Crystal, Symmetry, Theory, E_form (SOC) [eV atom⁻¹]
ScZrMoO6, P42nm, ML-r2SCAN+U, -3.11
Au4Pb3Sn3Sm3Ca3, I212121, ML-r2SCAN, -0.77
CeSrNa2Se4, P2/m, ML-r2SCAN+rVV10, -1.81
ZrMnS3, P21/m, ML-r2SCAN+rVV10, -1.50
NbPt5Sc, Cmcm, ML-r2SCAN, -0.94
TiAlBeO4, Pnma, ML-r2SCAN+U, -3.20
ordered TiBr1.5Cl1.5, Pm, ML-r2SCAN+U+rVV10, -1.63
In3PtIr2Rh3, P-62m, ML-r2SCAN, -0.18
Ba4SeI4, C2/m, ML-r2SCAN+rVV10, -1.94
Ni3MnTeN11, P3, ML-r2SCAN, 0.16
Sr2TiAl6Ga, R-3m, ML-r2SCAN, -0.29
AcLi2KSb2, P-3m1, ML-r2SCAN+rVV10, -0.99
Pt4Mo3Sb, R-3m, ML-r2SCAN, -0.20
IrPd8Se15, P1, ML-r2SCAN+rVV10, -0.29
InCr2Ge, Pmmn, ML-r2SCAN, 0.02
Cu7Ga3Zn6Y3La2, I-42m, ML-r2SCAN, -0.38
RuRaTeO6, P312, ML-r2SCAN, -1.67
ScAuSb2, Pnma, ML-r2SCAN, -0.54
AuK2Cl4, P4/mmm, ML-r2SCAN+rVV10, -1.48
Sn4Ga2Y5, P2/m, ML-r2SCAN, -0.77
Ca4Y7Ga2Co6Ag, P-4m2, ML-r2SCAN, -0.14
Ca8YAl12Ge12Pd3Pt4, R-3m, ML-r2SCAN, -0.79
Y6Co10Cu9Ge12Rh5, P-4m2, ML-r2SCAN, -0.44
Te2NiAu, Amm2, ML-r2SCAN, -0.04